Approximate values from a learned model for materials that may not exist (not first-principles results):

According to ML-r2SCAN+rVV10, 1L MoSSe (S side down) on a Tl(10-10) electrode has a unrelaxed work of separation of 0.47 J/m².